# ML estimates for known or invented materials (not first-principles results)

A tin-for-molybdenum substitution (SnMo) in W2MoSe6 in P-6m2 (defect formation energy minimized over growth conditions) was studied in ML-r2SCAN+rVV10 with HSE06 band edges (remark: further charges may be stable), where its formation energy ΔE_f with the Fermi level at the center of the bandgap equals 2.56 eV.

A promethium-for-calcium substitution (PmCa) in Na3Ca5Ge2P7 in Cm (defect formation energy minimized over growth conditions) was studied in ML-r2SCAN+rVV10 with HSE06 band edges (remark: further charges may be stable), where its formation energy ΔE_f with the Fermi level at the center of the bandgap equals 0.46 eV.